Surrogate-model predictions

[ML-estimated HSE06] theta-Al2O3 [C2/m], Na on Al's site next to Si on Al's site (remark: shallow levels aren't counted): +2/+1 level, VBM-referenced = 0.06 eV
[estimated HSE06] polar orthorhombic HfO2, Al on Hf's site next to a vacancy of Hf (remark: shallow levels aren't counted): position of the -3/-5 level above the VBM = 2.24 eV